These calculated values have been blurred a little, so none is exact

[approximate DFT-HSE06] aluminum nitride, H interstitial defect adjacent to a Zn-on-Al substitution (H_{i}–Zn_{Al}): binding energy (positive if they attract) (Zn_Al(-1) + H_i(-1) → Zn_Al–H_i(-2)) = -0.47 eV
[approximate DFT-r2SCAN] aluminum oxide [C2/m, #12], Na hopping between interstitial positions, θ-phase, charge state +1: migration barrier (along [0 1 0]) = 0.06 eV
[approximate DFT-HSE06] monoclinic zirconium dioxide [P21/c, #14], Nb-on-Zr substitution adjacent to a Mg-on-Zr substitution (NbZr–MgZr): binding energy (positive if they attract) (Mg_Zr(-2) + Nb_Zr(+1) → Mg_Zr–Nb_Zr(-1)) = 0.56 eV
[approximate DFT-HSE06] 4H-SiC [P63mc], C on Si's site next to interstitial N (remark: the host may rearrange around C_Si–N_i(+3); C_Si–N_i(+2) can rearrange into a lower defect; the host may rearrange around C_Si–N_i(+2); C_Si–N_i can rearrange into a lower defect): transition level above valence band (+3/+2) = 0.48 eV
[approximate DFT-HSE06] silica [P3221, #154], P hopping between interstitial positions, α-quartz, charge state +1 (remark: The lowest form's or the saddle's largest moves, in the smaller cell and then in HSE06, add up to over 0.8 Å, so HSE06's value is less sure): migration barrier (along [0 0 1]) = 1.21 eV
[approximate DFT-HSE06] HfZrO4 [Pc], Sc on Hf's site next to a vacancy of O, an ordered alloy: binding energy (positive if they attract) (Sc_Hf(-1) + v_O(0) → Sc_Hf–v_O(-1)) = 0.23 eV
[approximate DFT-HSE06] hafnia [Pca21, #29], Co hopping between interstitial positions, polar orthorhombic, charge state +3 (remark: At the highest saddle the closed shell isn't the lowest electronic state; If the spin changes on the way, to 4 unpaired electrons, the barrier in r2SCAN could be as low as 2.86 eV; If the spin changes on the way, to 4 unpaired electrons, the barrier in HSE06 could be as low as 2.84 eV; If the spin changes on the way, to 2 unpaired electrons, the barrier in r2SCAN in the smaller cell could be as low as 3.11 eV): migration barrier (along [0 0 1]) = 3.68 eV
[approximate DFT-HSE06] quartz-type germania, H interstitial defect adjacent to a Si-on-Ge substitution (H_{i}–Si_{Ge}): binding energy (positive if they attract) (Si_Ge(0) + H_i(+1) → Si_Ge–H_i(+1)) = -0.1 eV